Rough figures, taken from calculations and perturbed at random.

The predicted energy of segregation from the silicon interior to the interface for F as an interstitial at the interface of Si on Si0.75Ge0.25(001) (1.66×10¹⁴ per cm²) (remark: the alloy is an ordered stand-in), using approximate DFT (r2SCAN), is 0.0 eV.
Method: approximate hybrid DFT (HSE06); property: charge-state transition level (+/-) under the CBM; structure: the Zr-Ga pair (Zr_Al–Ga_Al) in corundum (aluminium oxide); value: about 1.8 eV.
Going by approximate r2SCAN+rVV10 with HSE06 band edges, the valence band offset ΔE_v (positive if lower in PtTeSe) for 1L-PtTeSe/1L-Bi2Te2Se (remark: this method failed a lab check: barrier for holes) should be about 0.1 eV.
For ZnTe/AlSb on GaSb(110) (remark: this method failed a lab check: barrier for electrons), the conduction band offset ΔE_c (positive if lower in ZnTe) expected from approximate HSE06+SOC is about 0.04 eV.
Going by approximate hybrid DFT (HSE06), the charge-state transition level (0/-) under the CBM for Y on Hf's site in HfO2 (Pca21) should be 5.18 eV.
Here the ΔE_seg (deepest site) for the Ag host with La solute at T = 500 K is given by approximate DFT (r2SCAN) as about -1.30 eV.
Within approximate DFT (r2SCAN), the migration barrier in the (0 0 1) plane for Hf interstitial migration in wurtzite aluminium nitride (doubly positive) comes to 2.82 eV.
The valence band offset ΔE_v (positive if lower in SrO) obtained with approximate r2SCAN+rVV10 with HSE06 band edges for RuSe2(100) (Pa-3) grown on SrO(100) (Fm-3m) is -0.11 eV.
